Properties predicted by machine learning for possibly hypothetical materials

ML-r2SCAN+rVV10 run on Ge₁₆Sb₂₁Te₆₃ glass (at.%) (remark: a learned potential made the glass) finished: mass per unit volume = 5.71 g/cc
ML-r2SCAN+rVV10 run on (Al₂O₃)₀.₃₉₅(B₂O₃)₀.₃₆(SiO₂)₀.₂₄₆ glass (remark: a learned potential made the glass) finished: mass per unit volume = 2.45 g/cc
ML-r2SCAN+rVV10 run on amorphous Al53Ti18Ta15Si14 oxide (remark: a learned potential made the glass) finished: mass per unit volume = 4.12 g/cc
ML-r2SCAN+rVV10 run on amorphous Y29Se71 (remark: a learned potential made the glass) finished: mass per unit volume = 5.07 g/cc
ML-r2SCAN meta-GGA run on amorphous Fe60B25Hf15 (remark: a learned potential made the glass) finished: mass per unit volume = 9.09 g/cc
ML-r2SCAN+rVV10 run on (HfO₂)₀.₄₈₄(ZrO₂)₀.₃₆₈(Al₂O₃)₀.₀₅₃(SiO₂)₀.₀₉₅ glass (remark: a learned potential made the glass) finished: mass per unit volume = 6.92 g/cc
ML-r2SCAN+rVV10 run on amorphous Ni68Ta32 oxynitride with 6% N (remark: a learned potential made the glass) finished: mass per unit volume = 7.07 g/cc
ML-r2SCAN+rVV10 run on Ge₂₀Te₅Se₅₂S₂₃ glass (at.%) (remark: a learned potential made the glass) finished: mass per unit volume = 3.79 g/cc
ML-r2SCAN+rVV10 run on Al₀.₄₂B₀.₃₃Si₀.₂₅O₁.₂₄₃N₀.₂₅₅ glass (remark: a learned potential made the glass) finished: mass per unit volume = 2.55 g/cc
ML-r2SCAN+rVV10 run on (SnO₂)₀.₅₈₁(GeO₂)₀.₃₄₄(Ga₂O₃)₀.₀₇₅ glass (remark: a learned potential made the glass) finished: mass per unit volume = 5.72 g/cc
ML-r2SCAN+rVV10 run on (B₂O₃)₀.₂₅(SiO₂)₀.₄₆₂(GeO₂)₀.₂₈₇ glass (remark: a learned potential made the glass) finished: mass per unit volume = 2.45 g/cc
ML-r2SCAN meta-GGA run on Fe₂₄Si₆₂B₁₄ glass (at.%) (remark: a learned potential made the glass) finished: mass per unit volume = 4.67 g/cc
ML-r2SCAN+rVV10 run on P₂₁Te₇₉ glass (at.%) (remark: a learned potential made the glass) finished: mass per unit volume = 5.29 g/cc
ML-r2SCAN+rVV10 run on Li₁₈Sb₄₂S₄₀ glass (at.%) (remark: a learned potential made the glass) finished: mass per unit volume = 4.42 g/cc
ML-r2SCAN+rVV10 run on Ti₅₇Sb₄₃ glass (at.%) (remark: a learned potential made the glass) finished: mass per unit volume = 5.78 g/cc
ML-r2SCAN+rVV10 run on glassy PbO-GeO2 (molar ratio 62:38) (remark: a learned potential made the glass) finished: mass per unit volume = 7.03 g/cc
ML-r2SCAN+rVV10 run on La₀.₆₈Y₀.₃₂ON₀.₃₃₃ glass (remark: a learned potential made the glass) finished: mass per unit volume = 5.78 g/cc
ML-r2SCAN+rVV10 run on amorphous Al59Ni27P14 oxide (remark: a learned potential made the glass) finished: mass per unit volume = 3.43 g/cc
ML-r2SCAN+rVV10 run on (Ta₂O₅)₀.₆₂₆(SiO₂)₀.₂₆₁(In₂O₃)₀.₁₁₃ glass (remark: a learned potential made the glass) finished: mass per unit volume = 6.71 g/cc
ML-r2SCAN+rVV10 run on Ga₇Si₃₆Se₂₅S₃₂ glass (at.%) (remark: a learned potential made the glass) finished: mass per unit volume = 2.76 g/cc
ML-r2SCAN+rVV10 run on amorphous Hf50Si41Zr9 oxynitride with 47% N (remark: a learned potential made the glass) finished: mass per unit volume = 6.86 g/cc
ML-r2SCAN+rVV10 run on (Al₂O₃)₀.₂₉₇(HfO₂)₀.₅₅₁(La₂O₃)₀.₁₅₂ glass (remark: a learned potential made the glass) finished: mass per unit volume = 6.53 g/cc
ML-r2SCAN+rVV10 run on amorphous As13Sc20Sb21Te46 (remark: a learned potential made the glass) finished: mass per unit volume = 5.31 g/cc
ML-r2SCAN+rVV10 run on (SnO₂)₀.₅₂₄(SiO₂)₀.₂₃₅(ZnO)₀.₁₇₁(In₂O₃)₀.₀₇ glass (remark: a learned potential made the glass) finished: mass per unit volume = 5.56 g/cc
ML-r2SCAN+rVV10 run on (Y₂O₃)₀.₈₄(Ta₂O₅)₀.₁₆ glass (remark: a learned potential made the glass) finished: mass per unit volume = 5.80 g/cc
ML-r2SCAN+rVV10 run on amorphous Hf95S5 oxide (remark: a learned potential made the glass) finished: mass per unit volume = 9.18 g/cc
ML-r2SCAN meta-GGA run on amorphous Zr54B46 (remark: a learned potential made the glass) finished: mass per unit volume = 5.98 g/cc
ML-r2SCAN+rVV10 run on Sb₄₂Te₂₀S₃₈ glass (at.%) (remark: a learned potential made the glass) finished: mass per unit volume = 4.84 g/cc
ML-r2SCAN+rVV10 run on K₃₈Ta₁₄As₄₈ glass (at.%) (remark: a learned potential made the glass) finished: mass per unit volume = 4.65 g/cc
ML-r2SCAN meta-GGA run on non-crystalline Fe₄₇Ni₂₈Si₁₄C₁₁ (at.%) (remark: a learned potential made the glass) finished: mass per unit volume = 7.31 g/cc
ML-r2SCAN+rVV10 run on (In₂O₃)₀.₆₂₆(ZnO)₀.₂₄₄(WO₃)₀.₁₃ glass (remark: a learned potential made the glass) finished: mass per unit volume = 6.84 g/cc
ML-r2SCAN+rVV10 run on P₀.₇₄B₀.₂₆O₀.₉₁₈N₀.₈₈₂ glass (remark: a learned potential made the glass) finished: mass per unit volume = 2.69 g/cc